Read every value below as a machine-learned estimate of what the stated method would give, not as a calculation or measurement. Some random noise has been added.

Q: What is the surrogate HSE06 binding energy for the Be_Ge substitutional defect with one Li atom in an interstitial position as its nearest neighbour in germanium (remark: all defects neutral)? A: 1.5 eV.
When Cr(110) on HfO2(111) (baddeleyite structure) with Cl at 14.4 atoms per nm² where the two meet (remark: not checked against measurements) is treated with surrogate r2SCAN, the relaxed adhesion energy (work per area to split the interface, minimized over which surface keeps the impurity) is about 0.3 J/m2.
Density functional theory with surrogate HSE06 puts the defect-pair binding energy (all species neutral, positive for attraction) for one Si atom in place of a host F atom and As substituting for F on neighbouring sites in fluorite CaF2 at 2.89 eV.
Here the relaxed work of adhesion for B-ended aluminium diboride-type TaB2(0001) covered first with 11.4 atoms/nm² of Cl and then with Cu(001) (remark: this method has passed no lab check, and failed one on pairs that react) is given by surrogate r2SCAN+rVV10 as about 1.0 J/m2.
Surrogate HSE06 puts the total binding energy (energy released on assembling the neutral cluster from isolated neutral defects) for the dopant-decorated vacancy InSn3V in Ge at 2.8 eV.
Evaluating the trap binding energy (last interstitial only, all species neutral, positive if trapped) for the complex formed when an extra Fe atom between lattice sites joins a vacant site bordered by one Sb in substitutional positions in germanium with surrogate HSE06 gives 3.2 eV.
Surrogate r2SCAN puts the best-site segregation energy for the P_Si substitutional defect at the TiAl/Si(110) interface (remark: an idealized interface) at about -1.5 eV.
The surrogate HSE06 result for the pair dissociation energy (energy needed to split the neutral pair into isolated neutral defects) of an extra Fe atom between lattice sites with Pt at an interstitial site as its nearest neighbour in zinc-blende ZnS is 1.9 eV.
